Ag2HgGeTeS3 (Cm)
functional: ML-r²SCAN
hole mass: 0.7 m0

Ba3Sc2H6O3 (Cc)
functional: ML-r²SCAN
hole mass: 3.2 m0

olivine-type CaMnGeO4
functional: ML-r2SCAN+U
hole mass: 10 m0

P8H6Br2CuAs2 (C2/m)
functional: ML-r2SCAN+rVV10
hole mass: 2.8 m0

Cs3W2Cl9 (P-1)
functional: ML-r2SCAN+U+rVV10
hole mass: 9 m0

LiCaSbP4O13 (I4/mmm)
functional: ML-r²SCAN
hole mass: 4 m0

CaC2Se2O6F6 (R-3)
functional: ML-r2SCAN+rVV10
hole mass: 9 m0

K2CuAs4O12 (C2/c)
functional: ML-r²SCAN
hole mass: 13 m0

Ti2H8C16O11 (C2/c)
functional: ML-r2SCAN+rVV10
hole mass: 6 m0

LiIn3Br4 (Cmmm)
functional: ML-r2SCAN+rVV10
hole mass: 0.3 m0

BaZnIn6SnSe13 (Pnma)
functional: ML-r²SCAN
hole mass: 1.9 m0

ordered Ga2.5Al1.5F11 (P1)
functional: ML-r2SCAN+rVV10
hole mass: 6 m0

Ca3Fe2S2O12 (Pm)
functional: ML-r2SCAN+U
hole mass: 4 m0

RbNaCa2S5 (I4/mcm)
functional: ML-r²SCAN
hole mass: 1.2 m0

Ba8CuBi5 (I-4)
functional: ML-r2SCAN+rVV10
hole mass: 1.6 m0

Ca2CrBiMo2O12 (P-1)
functional: ML-r2SCAN+U
hole mass: 11 m0